Estimates, from a fitted model

For each compound: ML-estimated phononic thermal conductivity [W/mK]; ML-estimated Debye temperature [K]
Ta3Fe: 16 300
KO3Si: 1.9 400
ScSb2Al: 7.2 250
SrPd2Se4: 1.4 200
NaCo4Sb12: 2.0 290
Sc4Co4Bi: 6.8 320
La0.89Cr0.2Fe3.8Sb12.02: 1.4 300
P2Ho6Cr: 3.4 250
CuS2Rh: 12 280
RbMgP: 3.0 300
SrNiS: 4.7 310
Fm-3m La6Mg22.54Zn0.46P: 1.4 290
CeAl3Pt2: 6.3 310
MnV3S6: 4.6 360
TaSiRu2: 7.9 380
RuGe0.04Sb2Te0.96: 1.6 230
ZrPd2Sn0.15Al0.85: 1.8 200
Li4SrSi2S7: 1.7 360
CdRu2O: 6.3 320
Li2.8As0.6Se0.4: 2.2 440
Hf0.93Mn0.07S2: 5.9 230
ZrNiP: 9 450
Zr3In2Ag8Te13: 0.56 150
Sr5Al1.88In0.12Sb6: 0.9 220